# Properties predicted by machine learning for possibly hypothetical materials (not simulated directly)

[ML-r²SCAN] Ta3Nb2Al3P (P6_3/mcm, hexagonal): estimated E_g = 0.00 eV